A fitted model's guesses for possibly hypothetical materials (not calculations).

When a β-Al0.5In0.25Ga1.25O3/β-(Al0.375Ga0.625)2O3 heterostructure grown on β-AlGaO3(010) is calculated with an ML model of a dielectric-dependent hybrid + SOC (remark: this method failed a lab check), the hole barrier from the first layer into the second is 0.13 eV.

When CaZr0.25Ti0.75O3/SrHfO3 on AgTa0.25Sb0.75O3(001) is calculated with an ML model of a dielectric-dependent hybrid + SOC (remark: this method failed a lab check), the hole barrier from the first layer into the second is 0.38 eV.

We ran an ML model of a dielectric-dependent hybrid + SOC on a Ba0.5Pb0.5SnO3/Ba0.5Pb0.5Zr0.75Ge0.25O3 heterostructure grown on LaScO3(001) (remark: this method failed a lab check) and found that its hole barrier from the first layer into the second is -0.54 eV.

When SrSnO3/SrZrO3 on KTa0.5Nb0.5O3(001) is calculated with an ML model of a dielectric-dependent hybrid + SOC (remark: this method failed a lab check), the hole barrier from the first layer into the second is -0.24 eV.